Estimated by a model fitted to DFT

monoclinic CuAl(001) grown on cubic SrTiO3(100) by ML-r²SCAN+rVV10 (remark: this method failed a lab check: work of separation) → W_sep 2.14 J m-2
Cmcm Pd3Te2(110) on Pmmn Ag3Sn(100) by ML-r²SCAN+rVV10 → W_sep 1.6 J m-2
cubic YRh2(100) grown on monoclinic AlGa3N4(010) [wurtzite (11-20)] by ML-r²SCAN+rVV10 (remark: this method failed a lab check: work of separation) → W_sep 2.48 J m-2
orthorhombic Cr3C2(100) grown on TaN(10-10) [P-6m2] by ML-r²SCAN+rVV10 → W_sep 3.69 J m-2
I4/mcm Zr2Ni(211) on Fm-3m SrF2(111) by ML-r²SCAN+rVV10 (remark: this method failed a lab check: work of separation) → W_sep 1.04 J m-2
Pm-3n V3Si(100) on P4/nmm SrHBr(001) by ML-r²SCAN+rVV10 (remark: this method failed a lab check: work of separation) → W_sep 0.51 J m-2
tetragonal MgF2(101) grown on monoclinic CaGa4O7(100) by ML-r²SCAN+rVV10 → W_sep 1.43 J m-2
cubic LaMg3(100) grown on cubic RhSi(100) by ML-r²SCAN+rVV10 → W_sep 2.5 J m-2
Tl(0001) on CeO2(110) (fluorite structure) by ML-r²SCAN+rVV10 (remark: this method failed a lab check: a work of adhesion's change between two substrates) → W_sep 0.87 J m-2
tetragonal YB4(100) grown on monoclinic YTaO4(010) by ML-r²SCAN+rVV10 (remark: this method failed a lab check: work of separation) → W_sep 1.14 J m-2
orthorhombic PdGe(111) grown on hexagonal Pt2Ge(10-10) by ML-r²SCAN+rVV10 → W_sep 2.84 J m-2
tetragonal Ti2N(110) grown on hexagonal Ta2GaC(0001) by ML-r²SCAN+rVV10 → W_sep 4.1 J m-2
tetragonal FePt(001) grown on orthorhombic BaPd(010) by ML-r²SCAN+rVV10 → W_sep 1.94 J m-2
cubic TiC(100) grown on cubic NdS(100) by ML-r²SCAN+rVV10 → W_sep 1.29 J m-2
rhombohedral CdCl2(0001) grown on monoclinic Lu2Si2O7(010) by ML-r²SCAN+rVV10 → W_sep 0.42 J m-2
Fm-3m Co2MnGe(111) on P42/mnm RuO2(101) by ML-r²SCAN+rVV10 → W_sep 3.24 J m-2